Estimated by a model fitted to DFT

Calculations on a complex of an Ag atom occupying a Ga site and a Cl atom at an interstitial site in beta-Ga2O3 (C2/m) with surrogate HSE06 yield a binding energy (positive if they attract) (Ag_Ga(0) + Cl_i(+1) → Ag_Ga–Cl_i(+1)) of 0.8 eV.
With ML-estimated HSE06, we obtain for Li on Al's site next to Si on Al's site in corundum (Al2O3) a binding energy (positive if they attract) (Li_Al(-1) + Si_Al(+1) → Li_Al–Si_Al(0)) of 0.79 eV.
With ML-HSE06, we obtain for Br on N's site next to Nb on Ga's site in wurtzite GaN (P63mc) a binding energy with pair and constituents neutral of 0.71 eV.
With ML-predicted HSE06, we obtain for Ge occupying one Si site in the first coordination shell of Ge occupying one Si site in 3C-SiC (F-43m) a binding energy (Fermi level at mid-gap) of -0.06 eV.